Neural-network predictions for known or invented materials

orthorhombic Ag1 As1 Mg1 O4 [Cmcm], absolute temperature 300 K by ML-DFT (r2SCAN) -> median τ_ph (heat carriers) 3.3 ps